Estimates, from a fitted model

Table. ML-estimated Debye characteristic temperature [K].
PrPtP, 260
Fe2Na2Sb2O, 240
EuMgIn2, 200
Ba0.99Cd0.01S, 240
Ga6As, 270
InAl2Ca2, 330
Si0.96Hf0.04, 530
MgSrAs2Sn, 260
Cu0.52Cd0.48, 230
YbSi3Au, 320
SrAuBi2, 150
Bi5Cd3Ba2, 150
GdTl0.99Ga0.01Ge, 200
LaO3 [I4/mmm], 370
Tb2K3, 110
V0.9Nb0.1, 360